Predictions of a model fitted to DFT for known or invented materials (not simulated directly)

- Ra4SnAs4 in P42/nmc: ML-r2SCAN+rVV10 electron effective mass 0.60 electron masses
- W in Pm-3n, dilute Te solute: ML-DFT (r2SCAN) heat of solution from its element 3.04 eV
- In4W6N9 in P-6m2: ML-r2SCAN, quasi-harmonic to first order mean linear thermal expansion at 300 K by r2SCAN 7.2 10⁻⁶/K
- LaErPt4 in F-43m: ML-DFT (r2SCAN) plasma frequency 3.37 eV
- Pt3Sn(111) contact to single-layer GeS: ML-r2SCAN+rVV10 with HSE06 band edges (remark: this method failed a lab check) electron barrier 1.18 eV
- ZnH2Se2O8 in P21/c: ML-DFT (r2SCAN) hole mass 5.7 m_e
- CoTa2S5 in Cmcm: ML-hybrid DFT (HSE06) estimated band gap 0.00 eV
- MnHf4 in Im-3m: ML-DFT (r2SCAN) shear modulus 55 GPa
- a-Zr33.1Lu6.3O30.3N30.3: ML-DFT (r2SCAN) (remark: a learned potential made the glass) static dielectric constant 27.8
- ordered Cs0.6Li0.4I in Pnma: ML-hybrid DFT (HSE06) estimated band gap 4.94 eV
- a-Si-La-O (cation ratio Si:La = 96:4): ML-DFT (r2SCAN) (remark: a learned potential made the glass) formation energy -2.95 eV/atom
- Gd2W3O12 in Pbcn: ML-hybrid DFT (HSE06) estimated band gap 6.32 eV
- Zn2SN in R32, (0001) slab: ML-DFT (r2SCAN) ionization energy 5.59 eV
- Pt4Ga in Cmmm, (131) slab: ML-DFT (LDA) work function 5.60 eV
- Sc2SnS5 in C2/c: ML-r2SCAN+rVV10 (remark: without LO-TO splitting) highest zone-center phonon 370 cm⁻¹
- amorphous SiO2/HfO2 stack with an oxide layer whose cations are 50% barium and 50% tellurium: ML-DFT (r2SCAN) (remark: a learned potential made the glass; this method failed a lab check; the HfO2 is largely crystalline) threshold shift -1.040 V
- InGaP2 channel with an a-Hf0.7Lu0.3O1.85 dielectric: ML-r2SCAN with hybrid band edges (remark: a learned potential made the glass; this method failed a lab check) electron barrier 2.02 eV
- Sr2La2O5 in C2/m, neutral oxygen vacancy, O-rich: ML-DFT (r2SCAN) formation energy 6.63 eV
- CsRbMnZnH6 in R-3m: ML-DFT (r2SCAN) static dielectric constant 8.4
- YSn in Cmcm: ML-DFT (r2SCAN) plasma frequency 3.57 eV
- a-Se-Ga-Ge (23 at.% Ga and 8 at.% Ge, balance Se): ML-hybrid DFT (HSE06) (remark: a learned potential made the glass) estimated gap without tail states 2.08 eV
- ordered CdGe0.5Si0.5As2 in I-4, nitrogen incorporated on the arsenic sublattice: ML-r2SCAN+rVV10 with HSE06 band edges (remark: further charges may be stable) transition level above valence band (0/-1) 0.89 eV
- β-Ga2O3(-201) covered by VPd3: ML-DFT (r2SCAN) interface energy 1.21 J/m²
- SrTi4In2Co5Au6 in P4/mmm: ML-DFT (r2SCAN) shear modulus 42.1 GPa
- In0.3125Al0.6875N/In0.25Al0.75N on GaN(0001): ML-HSE06 with spin–orbit coupling (remark: this method failed a lab check) hole barrier from the first layer into the second 0.14 eV
- interface of PbZr0.75Ti0.25O3 with Sr0.5Pb0.5Zr0.75Ti0.25O3, strained to LaScO3 (001): an ML model of a dielectric-dependent hybrid with spin–orbit coupling (remark: this method failed a lab check) electron barrier from the first layer into the second 0.20 eV
- Na2Mn2Cl3F3 in Pnma: ML-r2SCAN+U shear modulus 19.4 GPa
- Rh(111) coating on Li3PO4(110): ML-r2SCAN+rVV10 (remark: this method failed a lab check) work of separation 0.68 J/m²
- amorphous hafnium germanium tantalum oxide (Hf0.41Ge0.39Ta0.2O2.1): ML-DFT (r2SCAN) (remark: a learned potential made the glass) static dielectric constant 12.9
- Sr4Mg3FeSi8O24 in P1: ML-r2SCAN+U estimated band gap 3.41 eV
- a-SiO2 covered by crystalline W3Ir: ML-DFT (r2SCAN) (remark: a learned potential made the glass; this method failed a lab check) effective work function 4.53 eV
- interface of In0.875Ga0.125As with In0.4375Al0.5625As0.9375Sb0.0625, strained to AlSb (001): ML-HSE06 with spin–orbit coupling (remark: this method failed a lab check) hole barrier from the first layer into the second 0.08 eV